formula	space group	system	theory	valence band maximum below the vacuum level [eV]
Lu<sub>2</sub>YN<sub>3</sub>(01-12)	P-3m1, No. 164	-	ML-r²SCAN	3.30
NaAgS	Pnma	(100) surface	ML-r²SCAN	3.72
Ba<sub>2</sub>CaWO<sub>6</sub>(001)	Pmmn, No. 59	-	ML-r²SCAN	4.46
Gd<sub>5</sub>Y<sub>3</sub>O<sub>12</sub>(11-1)	C2/c, No. 15	-	ML-GGA-PBEsol	5.22
AgCrGe<sub>2</sub>O<sub>6</sub>(22-1)	C2, No. 5	-	ML-r²SCAN+rVV10	5.85
SrSiWO<sub>6</sub>(2-1-12)	P312, No. 149	-	ML-r²SCAN+rVV10	7.01
HgSrS<sub>2</sub>(102)	I-42d, No. 122	-	ML-r²SCAN+rVV10	5.11
MgAl<sub>2</sub>SiN<sub>4</sub>(102)	I-42m, No. 121	-	ML-r²SCAN+rVV10	5.23
BaPtTeO<sub>6</sub>(0001)	P312, No. 149	-	ML-r²SCAN	3.13
La<sub>24</sub>ThTi<sub>11</sub>O<sub>60</sub>(001)	Pm, No. 6	-	ML-r²SCAN	5.13
CsBiH<sub>4</sub>(112)	I4<sub>1</sub>/amd, No. 141	-	ML-r²SCAN	5.06
Ca<sub>4</sub>MgSi<sub>2</sub>N<sub>6</sub>(100)	Fddd, No. 70	-	ML-r²SCAN	3.10